Estimated by a model fitted to DFT

ML-estimated HSE06 predicts that a substitutional O atom next to the C self-interstitial ($\mathrm{O_{C}}$–$\mathrm{C_{i}}$) in diamond (C) has an association energy ($\mathrm{O_{C}}^{•}$ + $\mathrm{C_{i}}^{×}$ ⇌ ($\mathrm{O_{C}}$–$\mathrm{C_{i}}$)$^{•}$, energy cost of separating the pair) of 4.61 eV.
ML-estimated HSE06 predicts that Li replacing W next to O replacing S ($\mathrm{Li_{W}}$–$\mathrm{O_{S}}$) in 2H-S$_{2}$W (space group P6$_{3}$/mmc, no. 194) has an association energy (Fermi energy at the conduction band edge, energy cost of separating the pair) of 0.53 eV.